Crystal  Symmetry  Case  Method  Remark  Result
crystalline MoRe on amorphous HfO2  -  -  ML-r2SCAN meta-GGA  a learned potential made the glass; this method failed a lab check  effective work function (EWF) 4.19 eV
Te2ZnZr6  P-62m  (10-10) face  ML-BEEF-vdW, on RPBE's structures  -  BEEF-vdW hydrogen adsorption energy E_ads -1.17 eV
Hf3Si2/gallium nitride (0001)  -  -  ML-r2SCAN with HSE06 band edges  this method failed a lab check  electron Schottky barrier 0.37 eV
Fd-3m Ag2MoO4(110) on Pnma LaRhO3(100)  -  -  ML-r2SCAN+rVV10 with HSE06 band edges  -  valence band step from the substrate to the film -0.77 eV